CaAl2Te4 (space group P4/nbm), at 300 K | ML-r²SCAN+rVV10 | percentage contribution of four-phonon processes to the scattering of heat-carrying phonons: 11
Mn2SiS4 (space group Pnma), at 300 K | ML-DFT (r2SCAN) | percentage contribution of four-phonon processes to the scattering of heat-carrying phonons: 8
tetragonal silver(II) sulfate (space group I4̄), temperature: 300 K | ML-DFT (r2SCAN) | percentage contribution of four-phonon processes to the scattering of heat-carrying phonons: 30
triclinic Fe1 O16 Si4 Sn7 (space group P1̄), temperature: 300 K | ML-r²SCAN+U | percentage contribution of four-phonon processes to the scattering of heat-carrying phonons: 19
triclinic Ag2 Ba4 Be1 Ge1 S10 (space group P1̄), temperature: 300 K | ML-DFT (r2SCAN) | percentage contribution of four-phonon processes to the scattering of heat-carrying phonons: 16
triclinic I3 Ni1 Rb1 (space group P1), temperature: 300 K | ML-r²SCAN+U+rVV10 | percentage contribution of four-phonon processes to the scattering of heat-carrying phonons: 19
rhombohedral Bi1 Cl18 Nb6 Tl2 (space group R3̄), temperature: 300 K | ML-r²SCAN+U | percentage contribution of four-phonon processes to the scattering of heat-carrying phonons: 19
tetragonal La1 O1 Sb1 Zn1 (space group P4/nmm), temperature: 300 K | ML-DFT (r2SCAN) | percentage contribution of four-phonon processes to the scattering of heat-carrying phonons: 11
monoclinic In3 K1 Na2 O24 W6 (space group C2/c), temperature: 300 K | ML-DFT (r2SCAN) | percentage contribution of four-phonon processes to the scattering of heat-carrying phonons: 13
GeAs2O6 (space group Cm), at 300 K | ML-r²SCAN+U | percentage contribution of four-phonon processes to the scattering of heat-carrying phonons: 13
monoclinic F5 Na1 Rb1 Tm1 (space group P2₁/c), temperature: 300 K | ML-DFT (r2SCAN) | percentage contribution of four-phonon processes to the scattering of heat-carrying phonons: 10
rhombohedral Al2 Mg3 S6 (space group R3), temperature: 300 K | ML-r²SCAN+rVV10 | percentage contribution of four-phonon processes to the scattering of heat-carrying phonons: 7
Ga3AlN4 (space group Cm), at 300 K | ML-DFT (r2SCAN) | percentage contribution of four-phonon processes to the scattering of heat-carrying phonons: 3.3
hexagonal lithium hexafluoroplatinate(IV) (space group P6̄2m), temperature: 300 K | ML-DFT (r2SCAN) | percentage contribution of four-phonon processes to the scattering of heat-carrying phonons: 14
orthorhombic Ga2 P4 Sn1 Zn1 (space group Pmn2₁), temperature: 300 K | ML-DFT (r2SCAN) | percentage contribution of four-phonon processes to the scattering of heat-carrying phonons: 12
monoclinic Mg6 N8 Se1 W1 (space group Pm), temperature: 300 K | ML-DFT (r2SCAN) | percentage contribution of four-phonon processes to the scattering of heat-carrying phonons: 3.1